All results below come from a machine-learned surrogate that estimates what the named method would give; none is a calculation or measurement. Some random noise has been added.

The estimated r2SCAN meta-GGA result for the film-substrate work of separation (including relaxation, with the impurity remaining on the surface where it is more stable) of Mo2C(110) covered first with 2.5 atoms of chlorine per square nanometre and then with Tl(0001) (remark: not checked against measurements) is 0.80 J m⁻².
In the estimated r2SCAN meta-GGA description of the Ni_i defect at the interface of Si(100) with an overlayer of amorphous Zr0.7La0.3O1.85 (remark: an idealized interface; a learned potential made the glass), the segregation energy (negative when the best interface site is more stable than a site inside the semiconductor) is -0.05 eV.
For the segregation energy for the Au/Si(100) heterointerface hosting an extra fluorine atom between lattice sites (remark: an idealized interface), the estimated r2SCAN meta-GGA value is -0.7 eV.
Estimated r2SCAN meta-GGA | the gallium-on-Si substitution in the interfacial region of RuZn3/Si(100) (remark: an idealized interface) | dopant segregation energy | -1.42 eV
Next is an interface between W and Si(110) containing a single magnesium atom replacing Si (remark: an idealized interface), where estimated r2SCAN meta-GGA puts the dopant segregation energy at -2.16 eV.
The table lists the estimated HSE06 hybrid DFT complex binding energy (neutral defects, > 0 is attractive) for substitutional palladium on the silicon site adjacent to an interstitial sodium atom (Pd_Si–Na_i) in beta-Si3N4 as about 5.4 eV.
The work of separation (relaxed separated slabs minus the joined interface, per unit area, with the impurity on its preferred side) for Pt(001) on SrHfO3(001) with an amount of carbon equivalent to 0.83 ML trapped beneath the film (remark: not checked against measurements), according to estimated r2SCAN meta-GGA, is 1.6 J m⁻².
Density functional theory with estimated r2SCAN meta-GGA puts the relaxed separation energy per unit area for Co(0001)/CaF2(111) with chlorine at an areal density of 6.6 nm^-2 between film and substrate (remark: not checked against measurements) at 0.13 J m⁻².
For reference, the estimated r2SCAN+rVV10 relaxed work of adhesion for the Rh(001)/B-terminated NbB2(0001) interface with phosphorus impurities at 6.9e14 cm⁻² (remark: this method has passed no lab check, and failed one on pairs that react) is about 1.7 J m⁻².
If you need the sequential binding energy (energy with which the preformed neutral cluster holds one further neutral interstitial) for a dopant-vacancy complex of composition Ga4V in α-germanium after capturing the molybdenum interstitial, estimated HSE06 hybrid DFT gives 2.2 eV.
The estimated HSE06 hybrid DFT number for the binding energy (positive if they attract) (between neutral defects) of Zn on In's site next to interstitial Zr in zinc-blende InP (F-43m) is 2.0 eV.
The estimated HSE06 hybrid DFT prediction for the pair binding energy for neutral defects (positive means attraction) of the complex formed by a substitutional gold atom and a substitutional yttrium atom in diamond-cubic Ge (#227) is 1.4 eV.
In this work, the Eb (positive = bound) for neutral pair from neutral constituents for B on Al's site next to interstitial Al in α-Al2O3 (R-3c) at the estimated HSE06 hybrid DFT level is 3.1 eV.
With exchange and correlation described by estimated r2SCAN meta-GGA, the segregation energy (dopant energy at the best interface site minus that inside the semiconductor) for interstitial tantalum placed at the Hf5Ge3 (Mn5Si3 type)-on-SiGe(100) interface (remark: an idealized interface) is about -2.21 eV.
In the estimated HSE06 hybrid DFT description of the Mn_i-Nb_i complex in cubic diamond (C), the binding energy (positive if they attract) (between neutral defects) is 5.3 eV.
